According to ML-r²SCAN+rVV10, amorphous La–Zr–Hf–O (12.4 at.% La, 12 at.% Zr, 11 at.% Hf and 64.6 at.% O) (remark: a learned potential made the glass) has an energy of formation of -3.7 eV atom⁻¹.

According to ML-r²SCAN+rVV10, amorphous Al–Bi–W–O (28.7 at.% Al, 5.3 at.% Bi, 3.8 at.% W and 62.3 at.% O) (remark: a learned potential made the glass) has an energy of formation of -2.8 eV atom⁻¹.

According to ML-r²SCAN+rVV10, amorphous In–Si–O (21.8 at.% In, 15.2 at.% Si and 63 at.% O) (remark: a learned potential made the glass) has an energy of formation of -2.3 eV atom⁻¹.

At the ML-r²SCAN+rVV10 level, amorphous GaInGe (atomic ratio Ga:In:Ge = 73:20:7) (remark: a learned potential made the glass) shows an energy of formation of 0.1 eV atom⁻¹.

According to ML-r²SCAN+rVV10, amorphous Si–B–Al–O (28.2 at.% Si, 3.1 at.% B, 3.1 at.% Al and 65.6 at.% O) (remark: a learned potential made the glass) has an energy of formation of -2.9 eV atom⁻¹.

At the ML-r²SCAN level, amorphous FeCrB (atomic ratio Fe:Cr:B = 77:10:13) (remark: a learned potential made the glass) shows an energy of formation of 0.1 eV atom⁻¹.

At the ML-r²SCAN+rVV10 level, amorphous Ta–Zr–Ti–Al–O (12 at.% Ta, 8.1 at.% Zr, 6.5 at.% Ti, 5.8 at.% Al and 67.7 at.% O) (remark: a learned potential made the glass) shows an energy of formation of -3.3 eV atom⁻¹.

At the ML-r²SCAN+rVV10 level, amorphous Ba–Ge–O (25 at.% Ba, 16.7 at.% Ge and 58.3 at.% O) (remark: a learned potential made the glass) shows an energy of formation of -2.6 eV atom⁻¹.

According to ML-r²SCAN+rVV10, amorphous Ca55K45 oxide (remark: a learned potential made the glass) has an energy of formation of -2.3 eV atom⁻¹.

According to ML-r²SCAN+rVV10, amorphous La74Mo26 oxide (remark: a learned potential made the glass) has an energy of formation of -3.3 eV atom⁻¹.

According to ML-r²SCAN+rVV10, amorphous Pb45In43Ge12 oxide (remark: a learned potential made the glass) has an energy of formation of -1.6 eV atom⁻¹.

At the ML-r²SCAN+rVV10 level, amorphous La–Nb–Hf–O (13.4 at.% La, 12.4 at.% Nb, 7.7 at.% Hf and 66.5 at.% O) (remark: a learned potential made the glass) shows an energy of formation of -3.5 eV atom⁻¹.

According to ML-r²SCAN, amorphous Ni68Al21B11 (remark: a learned potential made the glass) has an energy of formation of -0.3 eV atom⁻¹.

According to ML-r²SCAN+rVV10, amorphous V83Pb17 oxide (remark: a learned potential made the glass) has an energy of formation of -2.5 eV atom⁻¹.

At the ML-r²SCAN level, amorphous ZrMgTa (atomic ratio Zr:Mg:Ta = 49:40:11) (remark: a learned potential made the glass) shows an energy of formation of 0.2 eV atom⁻¹.

According to ML-r²SCAN+rVV10, amorphous Sn–Zn–Al–O (24.5 at.% Sn, 10 at.% Zn, 2.6 at.% Al and 62.9 at.% O) (remark: a learned potential made the glass) has an energy of formation of -1.8 eV atom⁻¹.

At the ML-r²SCAN+rVV10 level, amorphous Zn–Sn–W–Ba–O (22 at.% Zn, 7.3 at.% Sn, 5.7 at.% W, 5.7 at.% Ba and 59.3 at.% O) (remark: a learned potential made the glass) shows an energy of formation of -2.0 eV atom⁻¹.

According to ML-r²SCAN, amorphous FeWCo (atomic ratio Fe:W:Co = 57:24:19) (remark: a learned potential made the glass) has an energy of formation of 0.3 eV atom⁻¹.

At the ML-r²SCAN+rVV10 level, amorphous P–Al–Ta–O (17.6 at.% P, 9.7 at.% Al, 4.1 at.% Ta and 68.7 at.% O) (remark: a learned potential made the glass) shows an energy of formation of -2.7 eV atom⁻¹.

At the ML-r²SCAN+rVV10 level, amorphous Ga37Ge12As13Te38 (remark: a learned potential made the glass) shows an energy of formation of -0.2 eV atom⁻¹.

At the ML-r²SCAN+rVV10 level, amorphous Nb–B–Si–O (15.1 at.% Nb, 12.2 at.% B, 5.6 at.% Si and 67.2 at.% O) (remark: a learned potential made the glass) shows an energy of formation of -2.7 eV atom⁻¹.

According to ML-r²SCAN, amorphous FeCuZr (atomic ratio Fe:Cu:Zr = 75:14:11) (remark: a learned potential made the glass) has an energy of formation of 0.1 eV atom⁻¹.

According to ML-r²SCAN+rVV10, amorphous Si–Hf–O–N (30.2 at.% Si, 7.6 at.% Hf, 35.5 at.% O and 26.7 at.% N) (remark: a learned potential made the glass) has an energy of formation of -2.2 eV atom⁻¹.

According to ML-r²SCAN+rVV10, amorphous Sn–Zn–Al–In–O (16.2 at.% Sn, 9.7 at.% Zn, 8.5 at.% Al, 4.3 at.% In and 61.3 at.% O) (remark: a learned potential made the glass) has an energy of formation of -2.0 eV atom⁻¹.